Estimates from a network trained on simulations for materials that may not exist:

When marcasite-type sodium superoxide (at a temperature of 300 K) is calculated with ML-r2SCAN, the 50% thermal conductivity accumulation frequency is 73 1/cm.